# A fitted model's guesses

With ML-r2SCAN with HSE06 band edges, we obtain for Y3Au2 on top of Si(110), with interfacial O (remark: this method failed a lab check) a barrier height ΦBn of 0.4 eV.
With ML-hybrid DFT (HSE06), we obtain for SiO2–La2O3 glass (92.5 mol% SiO2, 7.5 mol% La2O3) (remark: a learned potential made the glass) an estimated bandgap energy with band tails included of 5.9 eV.
Calculations on (HfO2)0.54(SrO)0.34(SiO2)0.12 glass with ML-DFT (r2SCAN) (remark: a learned potential made the glass) yield a total dielectric constant (electronic + ionic) of 14.
Calculations on ScCu3Te3 (Pmna, no. 53) with ML-r2SCAN and r2SCAN+rVV10 yield an ε(0) of 19.
With ML-r2SCAN+U, we obtain for Li3Te2NiO6 (P31m, no. 157) a conduction-band effective mass of 1.8 m₀.
With ML-r2SCAN with HSE06's shift, we obtain for As13S87 glass (at.%) (remark: a learned potential made the glass; this method failed a lab check) an estimated Tauc band gap of 2.4 eV.
With ML-HSE06 + spin-orbit coupling, we obtain for In0.4375Al0.25Ga0.3125As0.4375Sb0.5625/In0.3125Al0.6875As0.875Sb0.125 on InAs(001) (remark: this method failed a lab check) a valence-band offset (In0.4375Al0.25Ga0.3125As0.4375Sb0.5625 minus In0.3125Al0.6875As0.875Sb0.125) of 0.3 eV.
With an ML model of a learned potential, we obtain for Si3As19Se78 glass (at.%) a ρ of 4.1 g/cc.
With ML-DFT (r2SCAN), we obtain for OsTi2Ca4Se10 (P2_1/m, no. 11) (remark: without LO-TO splitting) a highest Γ-point phonon frequency of 321 cm^-1.
With ML-r2SCAN+rVV10, we obtain for In13Zr13Te31Se43 glass (at.%) (remark: a learned potential made the glass) an E of 26 GPa.
Calculations on CoC4(100) surface (C2/m, no. 12) with an ML model of the study of adsorption in HSE06+D4 (starting from r2SCAN's structures) yield a H adsorption energy (HSE06+D4) of -0.4 eV.
With ML-DFT (r2SCAN), we obtain for the amorphous SiO2/HfO2 interface modified by an oxide layer of 50 at.% Al and 50 at.% Zr on a cation basis (remark: a learned potential made the glass; this method failed a lab check; the HfO2 is largely crystalline) a gate threshold voltage shift of 0.04 V.
With ML-DFT (r2SCAN), we obtain for Sc3SnN (Pm-3m) an electron-phonon resistivity at 300 K of 30 micro-ohm cm.
With ML-HSE06 + spin-orbit coupling, we obtain for an In0.5Al0.0625Ga0.4375As0.8125Sb0.1875/InP0.4375As0.5625 heterostructure on a (001) InP substrate (remark: this method failed a lab check) a valence-band offset (In0.5Al0.0625Ga0.4375As0.8125Sb0.1875 minus InAs0.5625P0.4375) of 0.3 eV.
With ML-r2SCAN+D3, we obtain for Ge74Si26 glass (at.%) (remark: a learned potential made the glass) a formation energy per atom (ΔEf) of -0.3 eV/atom.
Calculations on FrNi2Te3 (P-3m1) with ML-r2SCAN+rVV10 yield an E_form of -0.5 eV/atom.
With ML-DFT (r2SCAN), we obtain for ZrSn2O6 (F-43m) an average linear thermal expansivity at T = 300 K of 1 ppm/K.
Calculations on Mn2SiO5(010) surface (Pnnm, no. 58) with ML-DFT (r2SCAN) yield an E_vac − E_VBM of 7.0 eV.
Calculations on CsAsS3 (P2_1, no. 4) with ML-r2SCAN+rVV10 yield a conduction-band effective mass of 1.0 m₀.
Calculations on In3Ag2NiAlSc2 (Cmmm, no. 65) with ML-DFT (r2SCAN) yield a G-modulus of 46 GPa.
Calculations on SnPbO4(010) surface (Cmmm, no. 65) (from the bulk band edges) with ML-DFT (r2SCAN) yield an E_vac − E_VBM of 7.9 eV.
Calculations on amorphous Si52Al38La10 oxynitride with 33% N with ML-DFT (r2SCAN) (remark: a learned potential made the glass) yield a formation energy per atom (ΔEf) of -2.4 eV/atom.
With ML-DFT (r2SCAN), we obtain for Mg5Te (C2/m, no. 12) a B0 of 38 GPa.
With ML-DFT (r2SCAN), we obtain for KCa(CO3)F (P-6m2) a conduction-band effective mass of 0.7 m₀.